Approximate values from a learned model (not first-principles results).

ML-r2SCAN on a learned potential's paths run on Nb6GeBi10Cl6O29 (space group P-1), Cl vacancy diffusion, ion charge: 2, path: the easiest finished: migration barrier = 1.35 eV
ML-r²SCAN run on Fr3TlSb2 (space group C2/m), (101) face finished: ionization potential = 2.60 eV
ML-HSE06 run on Rb2TlInF6 (space group Fm-3m) finished: predicted band gap = 5.23 eV
ML-r2SCAN+rVV10 run on C8H16Au2N8Zn (space group C2/m) finished: energy of formation = -0.07 eV per atom
ML-r2SCAN+rVV10 run on TlSrSbI6 (space group P312) finished: mean electron mass = 0.59 electron masses
ML-r²SCAN run on Y4VB11 (space group R3m) finished: predicted band gap = 0.00 eV
ML-r²SCAN run on Zr13Ta3N16 (space group Pm-3m), neutral N vacancy defect, N-rich finished: defect formation energy = 0.34 eV
ML-r2SCAN+rVV10 run on SiLaAlOx glass (Si:La:Al = 56:22:22) (remark: a learned potential made the glass) finished: density = 3.48 g/cm³
ML-r2SCAN+rVV10 run on monolayer PtTe2 on ZrSiTe finished: unrelaxed work of separation = 0.29 J/m²
ML-HSE06 + spin-orbit coupling run on In0.125Al0.875P/MgS0.5Se0.5 on AlAs0.4375P0.5625(110) (remark: this method failed a lab check) finished: electron barrier from the first layer into the second = 0.34 eV
ML-r²SCAN run on Mg3TeIr2Pb9O18 (space group Cmc2_1), at 300 K finished: isotopically pure lattice thermal conductivity = 1.13 W/(m K)
ML-r²SCAN run on Rb3Sr2NbO6 (space group C2/m), neutral O vacancy, O-rich finished: defect formation energy = 6.36 eV
ML-r²SCAN run on SrCu3AuBrCl5 (space group P312), (11-23) surface finished: ionization potential = 5.20 eV
ML-r²SCAN run on LiLaSi2O6 (space group C2/c), (31-1) face finished: ionization potential = 6.63 eV
ML-r2SCAN+rVV10 with HSE06 band edges run on platinum diselenide monolayer in contact with titanium diselenide (remark: this method failed a lab check) finished: electron barrier = 1.24 eV
ML-r2SCAN+rVV10 with HSE06 band edges run on WSe2 (tungsten diselenide) (space group P6_3/mmc), As dopant on a Se site (remark: further charges may be stable) finished: transition level above valence band (0/-1) = 0.08 eV
ML-r²SCAN run on TiCu4In (space group F-43m) finished: plasma frequency = 3.02 eV
ML-r2SCAN+rVV10 run on amorphous Si69Hf31 oxynitride with 16% N (remark: a learned potential made the glass) finished: formation energy = -2.82 eV/atom
ML-HSE06 run on Mg2P2O7 (magnesium diphosphate) (space group C2/m), N dopant on an O site (remark: further charges may be stable) finished: transition level above valence band (+1/0) = 0.29 eV
ML-r²SCAN run on gallium arsenide (110)–Zr3Au interface finished: interface energy = -0.46 J/m²
ML-r²SCAN run on Fe3AgAl2 (space group P4/mmm), (001) face finished: surface energy = 1.16 J/m²
ML-r²SCAN run on Ti3Cu4 on In2AsP(001) finished: interface energy = -0.59 J/m²
ML-r²SCAN run on tellurium silicon titanium oxide glass (Si/(Te+Si+Ti) = 0.37, Ti/(Te+Si+Ti) = 0.06) (remark: a learned potential made the glass) finished: static dielectric constant = 12.8
ML-r²SCAN run on CaLa2Ga (space group Cmcm), (021) face finished: adsorption energy of N by r2SCAN = -2.68 eV
ML-r2SCAN+rVV10 with HSE06 band edges run on gadolinium orthogallate (110) (Pnma)/NaRhO2 (10-14) (R-3m) interface (remark: 4f levels left out) finished: valence offset (film less substrate) = -2.28 eV
ML-r²SCAN run on Zn3Lu/a-ZrO2 (remark: a learned potential made the glass; this method failed a lab check) finished: effective work function = 3.65 eV
ML-r2SCAN+rVV10 with HSE06 band edges run on iridium (110) (Fm-3m)/thallium bismuth telluride (0001) (R-3m) (remark: this method failed a lab check) finished: electron barrier = -0.49 eV
ML-PBEsol+U run on EuMg2Bi2 (space group P-3m1) finished: static permittivity = 19.5
ML-HSE06 run on LaGa2AlSe6 (space group C2/c) finished: predicted band gap = 2.28 eV
ML-HSE06, on the structure from r2SCAN+U run on Ba2Mn(OH)6 (space group P2_1/c) finished: electronic permittivity = 2.93
ML-r²SCAN run on Cu3NbTe2S2 (space group P2_1) finished: energy of formation = -0.52 eV per atom
ML-r²SCAN run on InCuNi4BRh2 (space group P4/mmm) finished: plasma frequency = 3.70 eV